* VCr6B9Pd2 [Pmma, no. 51]: ML-r2SCAN cohesive energy 5.4 eV/atom
* Ge–Se–S glass (40 at.% Ge, 15 at.% Se and 45 at.% S): ML-r²SCAN+rVV10 (remark: a learned potential made the glass) mean coordination 3